Compound, Symmetry, System, Theory, Remark, Result
MgAg2Ga3(110) slab, Cmmm, -, ML-r²SCAN, -, specific surface energy 0.66 J/m^2
Si7H2Ag2O6, C2/c, -, ML-r2SCAN+rVV10, -, m_e* 1.00 m0
Ni2NbBO6, Pnma, -, ML-r2SCAN+U, -, m_e* 8.9 m0
YAg on 3C-SiC(110), -, -, ML-r²SCAN, -, energy per unit interface area 1.48 J/m^2
BaTe4O9, C2/c, -, ML-r²SCAN, -, ε_s 19.8
CdSe(0001) contacted by PdSi, -, -, ML-r²SCAN, -, energy per unit interface area 0.71 J/m^2
HfTi4Ag2Sb8, P4/mmm, -, ML-r²SCAN, -, bulk modulus 91 GPa
"InxAl1−xP (x = 0.8125)/In0.0625Al0.375Ga0.5625As heterostructure, (001) orientation, at the in-plane lattice constant of InP", -, -, ML-HSE06 + SOC, this method failed a lab check, valence band offset of the first layer with respect to the second layer -0.45 eV
LaBi2AsS7, C2221, -, ML-r²SCAN, -, m_e* 0.63 m0
Ba11LaSi9Ge6, P1, -, ML-r²SCAN, -, bulk modulus 38.9 GPa
Ca2LaCu2CoO7, P1, -, ML-r²SCAN, -, estimated electronic band gap 0.14 eV
RbNdSe2(10-14) with a Hf(0001) overlayer, -, -, ML-r2SCAN+rVV10 with HSE06 band edges, this method failed a lab check; 4f levels left out, n-type barrier height 0.24 eV
ordered Sr0.5Ca0.5P, P-62m, Si_P defect, ML-HSE06, further charges may be stable, charge-state transition level (+/0) referenced to the VBM 0.15 eV
"ZnSe1−xTex (x = 0.6875)/Ge heterostructure, (110) orientation, at the in-plane lattice constant of Ge", -, -, ML-HSE06 + SOC, this method failed a lab check, valence band offset of the first layer with respect to the second layer -0.60 eV
amorphous Si58Au33Bi9 oxynitride with 61% N, -, -, ML-r2SCAN+rVV10, a learned potential made the glass, formation energy E_f -1.35 eV atom⁻¹
1L BiOBr contacted by Au(110), -, -, ML-r2SCAN+rVV10 with HSE06 band edges, this method failed a lab check, n-type barrier height -0.28 eV
Zn6Au5, Immm, -, ML-r²SCAN, -, free-carrier plasma frequency 7.14 eV
InAl2GeSe6, C2/c, -, ML-HSE06, -, estimated electronic band gap 0.09 eV
"ThS2(001) with an In(101) overlayer, fit 2", -, -, ML-r2SCAN+rVV10 with HSE06 band edges, this method failed a lab check, n-type barrier height 0.20 eV
CaTl2MoO6(010) slab, P21/c, from the bulk band edges, ML-HSE06, -, valence band maximum below the vacuum level 6.24 eV
amorphous S68Ti32 oxynitride with 6% N, -, -, an ML model of a learned potential, -, specific mass 3.26 g/cm³
1L TiS3 contacted by TaSe2, -, -, ML-r2SCAN+rVV10 with HSE06 band edges, this method failed a lab check, n-type barrier height 0.79 eV
Cs5SnAs3, P21/c, -, ML-r²SCAN, -, bulk modulus 14.3 GPa
InAsTe, Pnma, -, ML-r2SCAN+rVV10, -, bulk modulus 23.7 GPa
Ba2FeBiS5(011) slab, Pnma, from the bulk band edges, ML-r2SCAN+rVV10, -, valence band maximum below the vacuum level 4.76 eV
Y3Ba2Sn3, P63/mcm, -, ML-r²SCAN, -, bulk modulus 41.9 GPa
tin(IV) fluoride (SnF4), Fdd2, Se_F defect, ML-HSE06, further charges may be stable, charge-state transition level (+/0) referenced to the VBM 3.43 eV
SrVO3 on AlAs(001), -, -, ML-r2SCAN with HSE06 band edges, this method failed a lab check, n-type barrier height 1.48 eV
Au alloyed with Be (T = 550 K), -, -, ML-r²SCAN, -, free energy of grain boundary segregation -0.52 eV
NaDyNiMoO6(100) slab, P21, from the bulk band edges, ML-HSE06, 4f levels left out, valence band maximum below the vacuum level 7.24 eV
amorphous Sb69La31 oxide, -, -, an ML model of a learned potential, -, specific mass 5.03 g/cm³
Bi2MgRuO6, C2/c, -, ML-r²SCAN, -, rigidity modulus 55 GPa